Machine-learning estimates for possibly hypothetical materials (not calculations):

When tetragonal Ca2SO [I-4] is calculated with ML-r2SCAN+rVV10 and r2SCAN, the hole polaron mass is 4.4 m_e.
When orthorhombic RhMgCu2S4 [Pmn21] is calculated with ML-r²SCAN, the hole polaron mass is 1.57 m_e.
We ran ML-r2SCAN+rVV10 and r2SCAN on monoclinic ThS3 [P21/m] and found that its hole polaron mass is 2.14 m_e.
When rhombohedral DyCsS2 [R-3m] is calculated with ML-r2SCAN+rVV10 and r2SCAN, the hole polaron mass is 1.44 m_e.
We ran ML-r2SCAN+rVV10 and r2SCAN on triclinic AlInCdTeSe3 [P1] and found that its hole polaron mass is 0.66 m_e.
When rhombohedral rubidium(I) oxide [R-3m] is calculated with ML-r2SCAN+rVV10 and r2SCAN, the hole polaron mass is 13.8 m_e.
We ran ML-r²SCAN on Pr2ZrS5 [Pnma] and found that its hole polaron mass is 0.64 m_e.
When BeCdS2 [P3m1] is calculated with ML-r²SCAN, the hole polaron mass is 1.13 m_e.
When CuInSn3S8 [R3m] is calculated with ML-r2SCAN+rVV10 and r2SCAN, the hole polaron mass is 2.12 m_e.
We ran ML-r²SCAN on orthorhombic magnesium tin nitride and found that its hole polaron mass is 2.08 m_e.
When rhombohedral dicesium oxide [R-3m] is calculated with ML-r2SCAN+rVV10 and r2SCAN, the hole polaron mass is 6.9 m_e.
When rhombohedral Al2Zn3Se6 [R3] is calculated with ML-r²SCAN, the hole polaron mass is 1.72 m_e.